Output of a DFT surrogate for known or invented materials:

We ran ML-r2SCAN+U on BiFeIn₂O₆ (R3) and found that its minimum lattice thermal conductivity κ_min is 1.11 W/m·K.